TaTiInO$_{6}$ in P4bm, #100 (absolute temperature 300 K) was studied in ML-DFT-r2SCAN, where its phonon thermal conductivity of the isotopically pure crystal equals 6.6 W/m-K.

Within ML-DFT-r2SCAN, HfZr3Co8 in Pmm2 is found to have a predicted E$_{gap}$ of 0.00 eV.

K$_{2}$CdGeS$_{4}$ in I$\bar{4}$2m, #121 was studied in ML-r2SCANh, where its low-frequency dielectric constant equals 7.9.

Within ML-HSE06 + SOC, an InSb$_{0.125}$As$_{0.875}$/In$_{0.0625}$Al$_{0.5}$Ga$_{0.4375}$Sb heterostructure on a (001) InP substrate (remark: this method failed a lab check) is found to have a ΔE$_{v}$ (InAs$_{0.875}$Sb$_{0.125}$ relative to In$_{0.0625}$Al$_{0.5}$Ga$_{0.4375}$Sb) of -0.36 eV.